ML-RPBE predicts that the (107) surface of SbSc2O2 (I4/mmm) has an E_ads of CO (RPBE) of -0.42 eV.
ML-RPBE gives the (0001) surface of MnPdS2 (R-3m) a ΔE_N (RPBE) of 1.59 eV.
ML-RPBE predicts that the (100) surface of Pr4Tm4CuS6 (Pma2) has a ΔE_S (RPBE) of -2.53 eV.
an ML model of the study of adsorption in HSE06+D4 (starting from r2SCAN+rVV10's structures) predicts that Ag2SeCl6 (01-15) (R-3) has an E_ads of CO (HSE06+D4) of -0.34 eV.
ML-BEEF-vdW, on RPBE's structures gives the (104) surface of Cr4MnAl (P4/mmm) a ΔE_CH3* (BEEF-vdW) of 0.23 eV.
ML-RPBE predicts that the (1-14) surface of Sr7Se10 (P-1) has a ΔE_N (RPBE) of 1.81 eV.
ML-r2SCAN gives CuAu14Al (100) (Amm2) an E_ads(O) from r2SCAN of 0.92 eV.
ML-r2SCAN gives ZrNb2Ga2 (310) (P4/mbm) an E_ads(F) from r2SCAN of -2.60 eV.